BaSn0.25Ti0.75O3/BiIn0.25Lu0.75O3 interface, coherently strained to (001)-oriented SrGeO3
functional: an ML model of a dielectric-dependent hybrid + SOC
remark: this method failed a lab check
E_c(BiIn0.25Lu0.75O3) - E_c(BaSn0.25Ti0.75O3): 1.31 eV

PbHfO3/KTaO3 on PrScO3(001)
functional: an ML model of a dielectric-dependent hybrid + SOC
remark: this method failed a lab check
E_v(PbHfO3) - E_v(KTaO3): 0.86 eV